ML-HSE06+SOC predicts that the Hg0.3125Cd0.6875S/CdS heterojunction, strained to Ge (110) (remark: this method failed a lab check) has a valence-band edge of Hg0.3125Cd0.6875S above that of CdS of 0.26 eV.

ML-HSE06+SOC gives the AlP/In0.3125Ga0.6875P heterojunction, strained to GaAs0.5Sb0.5 (001) (remark: this method failed a lab check) a valence-band edge of AlP above that of In0.3125Ga0.6875P of -0.44 eV.

ML-HSE06+SOC gives the GaAs0.0625Sb0.9375/In0.25Al0.75As0.875Sb0.125 heterojunction, strained to In0.49Ga0.51As (110) (remark: this method failed a lab check) a valence-band edge of GaAs0.0625Sb0.9375 above that of In0.25Al0.75As0.875Sb0.125 of 1.10 eV.

ML-HSE06+SOC gives the Zn0.8125Mg0.1875Se/AlAs heterojunction, strained to InP (001) (remark: this method failed a lab check) a valence-band edge of Zn0.8125Mg0.1875Se above that of AlAs of -0.63 eV.

ML-HSE06+SOC predicts that the Al0.75Ga0.25N/In0.25Ga0.75N heterojunction, strained to GaN (0001) (remark: this method failed a lab check) has a valence-band edge of Al0.75Ga0.25N above that of In0.25Ga0.75N of -0.71 eV.

ML-HSE06+SOC gives the In0.375Ga0.625As0.875Sb0.125/In0.625Al0.375P heterojunction, strained to AlAs0.8125P0.1875 (001) (remark: this method failed a lab check) a valence-band edge of In0.375Ga0.625As0.875Sb0.125 above that of In0.625Al0.375P of 0.99 eV.

ML-HSE06+SOC gives the In0.0625Al0.75Ga0.1875As/GaAs0.25P0.75 heterojunction, strained to GaAs (001) (remark: this method failed a lab check) a valence-band edge of In0.0625Al0.75Ga0.1875As above that of GaAs0.25P0.75 of -0.19 eV.

ML-HSE06+SOC gives In0.25Ga0.75As/Al0.6875Ga0.3125As on InP(001) (remark: this method failed a lab check) a valence-band edge of In0.25Ga0.75As above that of Al0.6875Ga0.3125As of 0.30 eV.

ML-HSE06+SOC predicts that the GaN/Mg0.375Zn0.625O heterojunction, strained to Al0.625Ga0.375N (0001) (remark: this method failed a lab check) has a valence-band edge of GaN above that of Mg0.375Zn0.625O of 0.27 eV.

ML-HSE06+SOC gives the Si0.34375Ge0.65625/Si0.6875Ge0.28125Sn0.03125 heterojunction, strained to Si0.125Ge0.875 (110) (remark: this method failed a lab check) a valence-band edge of Si0.34375Ge0.65625 above that of Si0.6875Ge0.28125Sn0.03125 of 0.17 eV.

ML-HSE06+SOC predicts that In0.375Ga0.625As0.3125P0.6875/Al0.0625Ga0.9375As on GaAs(001) (remark: this method failed a lab check) has a valence-band edge of In0.375Ga0.625As0.3125P0.6875 above that of Al0.0625Ga0.9375As of -0.23 eV.

ML-HSE06+SOC gives the InAs/Al0.6875Ga0.3125N heterojunction, strained to In0.375Al0.625N (0001) (remark: this method failed a lab check) a valence-band edge of InAs above that of Al0.6875Ga0.3125N of 1.46 eV.